Values estimated by a neural network for materials that may not exist (not simulated directly):

According to ML-r²SCAN+rVV10, glassy Ag₁₂Sb₅Te₈₃ (remark: a learned potential made the glass) has an E_form of 0.09 eV per atom.